Q: What does ML-r2SCAN give for LiCuSc2O4 in P-6m2 (at 300 K)?
A: The median phonon lifetime (heat-carrying modes) is 6.9 ps.

Q: What does ML-r2SCAN give for Ca₆SiSnHN in No. 14?
A: The me* along c is 0.55 m_e.

Q: What does ML-r2SCAN give for Sr₆Zn₂Sn intermetallic in No. 71?
A: The volume per atom is 38.3 Å³/atom.

Q: What does ML-r2SCAN give for the nickel rhodium silicide Ni₃RhSi₂ in No. 12?
A: The interband imaginary permittivity ε″ at 1 eV is 34.3.